These calculated values have been blurred a little, so none is exact.

If you need the E(d = 3.89 Å) − E(nearest pair) for q = 0 (lowest found) for the C_{N}–P_{Si} pair in sinoite (disilicon dinitride oxide), approximate r2SCAN gives about 1.28 eV.
For the E(1+/0) - E_VBM of the Ca_{Ga}–Li_{Ga} pair in monoclinic gallium(III) oxide (remark: the host may rearrange around Ca_Ga–Li_Ga(+1)), approximate r2SCAN yields about -0.21 eV.
Turning to the N_{Te}–V_{Zn} pair in zinc telluride (remark: N_Te–v_Zn can rearrange into a lower defect), the approximate HSE06 pairing energy (positive = bound) for neutral defects amounts to about 0.60 eV.
The approximate HSE06 result for the pairing energy (positive = bound) for n-type limit, EF = Ec of the Al_{Ge}–V_{O} pair in hexagonal germania is -0.2 eV.
In the approximate r2SCAN+rVV10 with HSE06 band edges description of the trigonal CaMg2Bi2(10-11)/orthorhombic ScAlN2(100) [wurtzite (11-20)] heterojunction, the conduction band offset of CaMg2Bi2 with respect to ScAlN2 is -2.21 eV.
At the approximate dielectric-dependent hybrid with spin–orbit coupling level, the conduction band offset of PbHf0.5Ti0.5O3 with respect to KTa0.5Sb0.5O3 for the interface of KTa0.5Sb0.5O3 with PbHf0.5Ti0.5O3, strained to SrTiO3 (001) (remark: this method failed a lab check: barrier for electrons) is -0.67 eV.
The approximate r2SCAN value of the E(d = 3.53 Å) − E(nearest pair) for q = 0 (lowest found) for the B_{Si}–F_{O} pair in low quartz (silicon dioxide) is about 2.1 eV.
Entry for the Ga_{Si}–Sb_{Si} pair in silicon: approximate HSE06 pairing energy (positive = bound) for neutral defects = 1.7 eV.
The value we adopt for the approximate r2SCAN E(2+/1+) - E_VBM of the C_{O}–Zn_{Al} pair in α-aluminum oxide (R-3c) is 1.9 eV.
Approximate r2SCAN+rVV10 predicts the unrelaxed W_sep for monolayer GeS on Au(100) to be about 0.9 J/m2.
The entry for Hf5Ge3 on ZnSe(001) (remark: this method failed its lab check) records the approximate r2SCAN with HSE06 band edges Schottky barrier to the conduction band as about 1.2 eV.
Estimated metastable E_CBM - E(2+/1+) for N on O's site next to Zr on La's site in hexagonal La2O3 (P-3m1) (approximate HSE06): about 2.86 eV.
Note on SnS on MoTe2: conduction band offset of SnS with respect to MoTe2 with approximate r2SCAN+rVV10 with HSE06 band edges is about 0.4 eV.
Q: What is the approximate HSE06 energy for Ge-site substitution in the Si0.75Ge0.25 interior with respect to the main interfacial site for As in place of Ge or Si at the interface of Si on Si0.75Ge0.25(001) (1.66×10¹⁴ per cm²) (remark: the alloy is an ordered stand-in)? A: -0.03 eV.
What does approximate r2SCAN give for the impurity energy in bulk germanium relative to bulk silicon of substitutional Zn on Ge or Si sites at the Ge/Si(110) interface (areal density 1.59 × 10¹⁴ cm⁻²)? -0.9 eV.
The table lists the approximate r2SCAN+rVV10 with HSE06 band edges conduction band offset of AlInAs2 with respect to AlNbO4 for the tetragonal AlInAs2(001) [zincblende (100)]/monoclinic aluminum niobate (001) heterojunction as about 0.01 eV.
The approximate HSE06 pairing energy (positive = bound) for EF = Ev + Eg/2 for the Mg_{Ga}–V_{O} pair in beta-gallium(III) oxide is 0.44 eV.
